Task: estimate the ML-r2SCAN result for Ca2Y4Cr6Si9Au12 in P-62m, #189.
Answer: bulk modulus 108 GPa

Task: estimate the ML-r2SCAN+D3 result for a-Ge–As–Se (29 at.% Ge, 15 at.% As and 56 at.% Se) (remark: a learned potential made the glass).
Answer: predicted gap without tail states 1.58 eV

Q: What does ML-r2SCAN with HSE06 band edges give for an Al atom occupying a Mg lattice site in ringwoodite (Mg2SiO4) (defect formation energy minimized over growth conditions) (remark: further charges may be stable)?
A: The formation energy with Fermi level in mid gap is 0.58 eV.

Q: What does ML-PBEsol give for the Hf5Ge3 (0001) surface in P6_3/mcm, #193?
A: The surface energy is 1.98 J/m2.

Q: What does ML-r2SCAN give for K4HF3 in Pm-3m, #221?
A: The mean electron effective mass is 0.91 m_e.

Q: What does an ML model of the study of a defect (r2SCAN, against HSE06's band edges) give for a Fe atom occupying a Ge lattice site in Na6GeO4(SO4) in I4_1/amd, #141 (remark: further charges may be stable)?
A: The defect's formation energy in mid-gap, under the growth that favours it is 0.10 eV.

Q: What does ML-HSE06 + SOC give for Cd0.25Mg0.75S0.5625Te0.4375/Al0.5625Ga0.4375Sb on Si(001) (remark: this method failed a lab check)?
A: The electron barrier from the first layer into the second is 0.05 eV.

Q: What does ML-PBEsol give for V2NiGe in Cm, #8?
A: The bulk modulus is 205 GPa.